Compound  Theory  Remark  Density [g/cm3]
Al–Ta–Si–O glass (20.2 at.% Al, 7.8 at.% Ta, 7.4 at.% Si and 64.6 at.% O)  ML-r2SCAN+rVV10  a learned potential made the glass  4.3